ML-RPBE gives a (103) slab of O2Rh in I4/mcm, No. 140 a γ_surf of 0.94 J/m².
ML-r2SCAN+rVV10 with HSE06 band edges predicts that layered LiNbO2(0001)/GaSe(0001) (P63/mmc) has a valence band offset (LiNbO2 relative to GaSe) of 1.64 eV.
ML-r2SCAN gives IrMgPdZn in Pmmm, No. 47 a ħω_p of 5.76 eV.
ML-r2SCAN+rVV10 gives CePuTl4Se7 in P2/m a bulk modulus B of 33.5 GPa.
ML-r2SCAN gives Ba3ClO10P3 in Pca21, No. 29 a ΔE_f of -3.00 eV per atom.
ML-r2SCAN+rVV10 gives Sr6Y2NF in Fm-3m a ΔE_f of -0.80 eV per atom.
ML-r2SCAN with HSE06's shift gives amorphous Ge0.33As0.11Se0.56 (remark: a learned potential made the glass; this method failed a lab check) a predicted Tauc band gap of 1.33 eV.
ML-r2SCAN gives a (110) slab of RuScZr2 in P4mm, No. 99 a work function of 3.85 eV.
ML-r2SCAN gives Al4Co2Pt3Ru6Sn12 in R-3m, No. 166 a predicted energy gap of 0.00 eV.
ML-r2SCAN+rVV10 with HSE06 band edges gives a missing sulfur atom (v_{S}) in La2S6ScY in P21/c, No. 14 (at the allowed chemical potentials that minimize its formation energy) (remark: further charges may be stable) a formation energy with the Fermi level at midgap of 0.58 eV.
ML-r2SCAN+rVV10 gives 1L-ZrS3 supported on Pd(100) an unrelaxed work of separation W_sep of 2.33 J/m².
ML-r2SCAN gives a (001) slab of Ge12Nb5V in P1, No. 1 a r2SCAN-calculated adsorption energy E_ads for H2O of -0.68 eV.